Output of a DFT surrogate for materials that may not exist.

crystal; method; remark; predicted Eg (Tauc) [eV]
amorphous K0.72Bi0.28O0.78; ML-r2SCAN with HSE06's shift; "a learned potential made the glass; this method failed a lab check"; 3.01